Estimated by a model fitted to DFT

Within ML-HSE06, the Fe_Ga-F_i complex in InGaZnO4 in P2/m (an ordered alloy) is found to have an energy released by the reaction Fe_Ga(0) + F_i(-1) → Fe_Ga–F_i(-1) of 0.23 eV.
The 0 state of substitutional Nb on the Si sublattice diffusing with a Si vacancy in SiC (4H) was studied in estimated r2SCAN, where its kinetic barrier to long-range diffusion equals 4.83 eV.
Substitutional aluminum on the carbon sublattice next to titanium on the carbon site in diamond (C) was studied in ML-HSE06 (remark: shallow levels aren't counted), where its distance of the 0/-1 level below the conduction band equals 1.49 eV.
A Mn interstitial beside a V_Si vacancy in hafnon, HfSiO4 was studied in ML-estimated HSE06 (remark: shallow levels aren't counted), where its +2/+1 ionization level above the VBM equals 1.51 eV.
Interstitially diffusing I with charge -1 in wurtzite ZnO was studied in ML-r2SCAN, where its migration energy equals 0.92 eV.
A vacancy of Ge next to interstitial Fe in diamond-cubic Ge in Fd-3m was studied in ML-predicted HSE06 (remark: shallow levels aren't counted), where its -1/-2 transition level relative to the CBM (downward) equals 0.24 eV.
A substitutional vanadium dopant adjacent to a vacancy in silicon was studied in estimated HSE (remark: shallow levels aren't counted), where its (2-/1-) double acceptor level above the valence band equals 1.08 eV.
The N_i defect and interstitial Fe on neighbouring sites in wurtzite AlN was studied in ML-predicted HSE06, where its complex binding energy for total charge -2 equals 1.8 eV.
Within surrogate HSE06, P on N's site next to interstitial Ni in wurtzite GaN is found to have a binding energy (attraction positive) for P_N(0) + Ni_i(0) → P_N–Ni_i(0) of 0.26 eV.
The Sn-on-Hf substitution next to C substituting for O in o-HfO2 in Pca21 was studied in estimated HSE06, where its binding energy (positive if they attract) (C_O(-2) + Sn_Hf(-2) → C_O–Sn_Hf(-4)) equals -0.36 eV.
Ca on Al's site next to Zn on Al's site in α-Al2O3 was studied in ML-predicted HSE06, where its binding energy in the neutral charge state equals 0.58 eV.
The first-neighbour pair formed by Co at an interstitial site and one Sb atom in place of a host In atom in zinc-blende InP was studied in ML-predicted HSE06, where its binding energy (positive if they attract) (between neutral defects) equals 0.06 eV.
The C_N-Na_i complex in β-Si3N4 was studied in estimated HSE06 (remark: shallow levels aren't counted), where its +2/+1 level relative to the VBM equals 0.39 eV.
Within ML-HSE06, S on O's site next to Si on Zr's site in monoclinic ZrO2 in P21/c (remark: shallow levels aren't counted) is found to have a ε(+2/0) above the valence band maximum of 2.08 eV.
Within ML-predicted HSE06, a complex of a Nb atom occupying an In site and S at an O site in cubic In2O3 (remark: shallow levels aren't counted) is found to have a E(+4/+2) − E_VBM of 1.01 eV.
A complex of substitutional Ca on the Ga site and Ni occupying one Ga site at nearest-neighbour separation in β-Ga2O3 was studied in ML-estimated HSE06, where its binding energy (positive if they attract) (Fermi level at the host's own trapped hole's level) equals 0.38 eV.
Within surrogate HSE06, Li at a site normally held by Si adjacent to the N_O substitutional defect in α-quartz SiO2 in P3221 (remark: shallow levels aren't counted) is found to have a transition level below conduction band (0/-1) of 4.64 eV.
Within ML-r2SCAN, Sc in interstitial configuration in charge state +1 in Si2N2O (orthorhombic) is found to have a migration barrier of 0.81 eV.
La on Zr's site next to Mg on Zr's site in Hf0.5Zr0.5O2 in hafnia's polar orthorhombic form, with Hf and Zr in alternate (001) planes was studied in surrogate HSE06 (remark: shallow levels aren't counted), where its transition level above valence band (+1/0) equals 0.63 eV.